Estimates for ideal, clean interfaces

ML-estimated r²SCAN+rVV10 gives MnPd(001)/Pt<sub>2</sub>B(0001) a W<sub>sep</sub> of 3.8 J m⁻². ML-estimated r²SCAN+rVV10 predicts that Pm-3m YZn(100) on Im-3m Na(100) has a W<sub>sep</sub> of 1.1 J m⁻².